# Surrogate-model predictions for real and hypothetical materials

When CoGa$_2$H$_{10}$Pa$_6$ [P-62c, No. 190] is calculated with ML-DFT (r2SCAN), the Poisson's ratio (μ) is 0.306.